{"formula": "Rb2HfCuPdF11", "sg": "Cm", "xc": "ML-r2SCAN+U shifted to the HSE06 gap", "Abbe's number": 12.3}
{"formula": "Li4ZnP2", "sg": "Cc", "xc": "ML-r2SCAN+rVV10", "estimated min. direct gap (incl. SOC) [eV]": 1.72}
{"formula": "La4SnPSe2", "sg": "P2/m", "xc": "ML-r2SCAN+rVV10", "interband part of Im ε(ω) at a photon energy of 2 eV": 6.44}
{"formula": "Ca2GaMoO6", "sg": "P21/c", "case": "(001) surface, from the bulk band edges", "xc": "ML-HSE06", "EA [eV]": 1.85}
{"formula": "Ag2In2TeSe3", "sg": "C2", "xc": "ML-HSE06+D3", "estimated smallest direct gap [eV]": 1.00}
{"formula": "Na2PdBr2Cl2", "sg": "P-1", "xc": "ML-r2SCAN+rVV10", "vib. free energy (298 K) [meV atom⁻¹]": -38}
{"formula": "PbY2S4", "sg": "Cmcm", "xc": "ML-r2SCAN, of the electrons alone, at long wavelengths", "refractive index": 2.64}
{"formula": "TiHf6N8", "sg": "Fm-3m", "xc": "ML-r2SCAN", "interband part of Im ε(ω) at a photon energy of 0.5 eV": 19.1}